# Values estimated by a neural network for known or invented materials (not calculations)

We ran ML-r2SCAN+rVV10 on Ge₁₄H₁₀CdN₁₂S₂ (space group C2/c, No. 15) and found that its effective mass of a hole (m*_h) is 3.23 m₀.
When CaSi₂I₂ (space group P1̄, No. 2) is calculated with ML-r2SCAN+rVV10, the effective mass of a hole (m*_h) is 0.74 m₀.
We ran ML-DFT-r2SCAN on CsAg₃TeS (space group C2/m, No. 12) and found that its effective mass of a hole (m*_h) is 0.53 m₀.
When Ba2Ti3HP6O22 (space group P-1) is calculated with ML-r2SCAN+U, the effective mass of a hole (m*_h) is 26.7 m₀.
When C₂₈H₄₀N₂ (space group P1̄, No. 2) is calculated with ML-r2SCAN+rVV10, the effective mass of a hole (m*_h) is 8.4 m₀.
When Sm₂CdTe₄ (space group Fd3̄m, No. 227) is calculated with ML-r2SCAN+rVV10, the effective mass of a hole (m*_h) is 0.67 m₀.
We ran ML-DFT-r2SCAN on Na3ReO5 (space group P3121) and found that its effective mass of a hole (m*_h) is 27.4 m₀.
When Sr4PbHfO8 (space group P2/m) is calculated with ML-DFT-r2SCAN, the effective mass of a hole (m*_h) is 3.07 m₀.
When Li₂Sc₂HfS₆ (space group I4̄m2, No. 119) is calculated with ML-HSE06 with spin-orbit coupling where it matters, averaged at 300 K, over all directions, the direction-averaged hole mass from HSE06 is 0.69 m₀.
We ran ML-r2SCAN+U on Cd₂Ga₃Fe₃NiO₁₂ (space group Pnma, No. 62) and found that its effective mass of a hole (m*_h) is 3.6 m₀.
When Rb₉In₄As₇ (space group P2₁, No. 4) is calculated with ML-r2SCAN+rVV10, the effective mass of a hole (m*_h) is 3.3 m₀.
We ran ML-r2SCAN+rVV10 on K₁₄Rb₆CaBr₂₂ (space group P3̄m1, No. 164) and found that its effective mass of a hole (m*_h) is 7.1 m₀.
When CdSn2Se4 (space group C2) is calculated with ML-r2SCAN+rVV10, the effective mass of a hole (m*_h) is 0.65 m₀.
We ran ML-r2SCAN+rVV10 on RbLi₂BaCl₅ (space group P4/mmm, No. 123) and found that its effective mass of a hole (m*_h) is 2.15 m₀.
When Rb₂AgPrF₆ (space group P1̄, No. 2) is calculated with ML-DFT-r2SCAN, the effective mass of a hole (m*_h) is 5.0 m₀.
When KGaSO₄ (space group Cmcm, No. 63) is calculated with ML-DFT-r2SCAN, the effective mass of a hole (m*_h) is 2.14 m₀.